Machine-learning estimates, not calculations

Calculations on the R3̄m PdCoO₂(011̄2)/Pm3̄m SrMg(110) interface with surrogate r2SCAN+rVV10 yield a work of separation of 2.5 J/m².